{"compound": "Lu₂YC", "space_group": "P3m1, No. 156", "system": "(112̄1)-oriented surface", "method": "ML-RPBE", "adsorption energy of C by RPBE [eV]": 1.17}
{"compound": "LaTa₂Ru₂", "space_group": "I4/mmm, No. 139", "system": "(103)-oriented surface", "method": "ML-RPBE", "adsorption energy of H by RPBE [eV]": -0.72}